Estimated by a model fitted to DFT

We ran ML-predicted r2SCAN+rVV10 on TaAs₂ (201̄) (C2/m) covered by Au (100) (Fm3̄m) and found that its work of separation per unit area is 2.04 J/m^2.

When Be (0001) bonded to rock salt-structured TaN (001) is calculated with ML-predicted r2SCAN+rVV10 (remark: this method has passed no lab check, and failed one on pairs that react), the interface separation energy is 2.6 J/m^2.